# ML estimates for possibly hypothetical materials (not calculations)

[ML-r2SCAN+rVV10] CrOF (110) [Pmmn]: E_vac − E_VBM = 6.19 eV
[ML-r2SCAN+rVV10 with HSE06 band edges] film of CuAl(001) on AlN(10-10) (remark: this method failed a lab check): Schottky barrier to the conduction band = 2.77 eV
[ML-DFT-r2SCAN] Sr2Eu3Sn5Au5 [Pnma]: rigidity modulus = 27.9 GPa
[ML-DFT-r2SCAN] W31Ga [Fm-3m]: rigidity modulus = 156 GPa
[ML-r2SCAN+rVV10] Ta(110) on LaInO3(001) (orthorhombic perovskite structure) (remark: this method failed a lab check): ideal work of separation (W_sep) = 3.34 J/m2
[ML-RPBE] RePt11Bi6Sb12Se6 (10-14) [P-3]: RPBE-calculated adsorption energy E_ads for OH = 0.01 eV
[ML-r2SCAN+rVV10] Sn(100)/SnO(001) (remark: this method failed a lab check): ideal work of separation (W_sep) = 0.41 J/m2
[ML-r2SCAN with HSE06's shift] amorphous 48.4TiO2·24.2La2O3·24.2HfO2·3.2Ta2O5 (remark: a learned potential made the glass; this method failed a lab check): predicted band gap energy by the Tauc method = 4.51 eV
[ML-r2SCAN with HSE06's shift] amorphous 30.7Ta2O5·34CaO·35.3TiO2 (remark: a learned potential made the glass; this method failed a lab check): predicted band gap energy by the Tauc method = 4.45 eV
[ML-DFT-r2SCAN] ZrAsS [Immm]: predicted energy band gap = 0.00 eV
[ML-r2SCAN+rVV10] Sn(100)/LaInO3(001) (remark: this method failed a lab check): ideal work of separation (W_sep) = 0.96 J/m2
[an ML model of a learned potential] amorphous Si0.82Al0.18O1.184N0.484: ρ = 2.59 g/cm3